Machine-learning estimates, not calculations

ML-predicted r2SCAN+rVV10 gives Pm-3m SrHg(110) on Fddd RuAl2(111) (remark: this method failed a lab check: work of separation) an interfacial work of separation of 1.71 J m-2.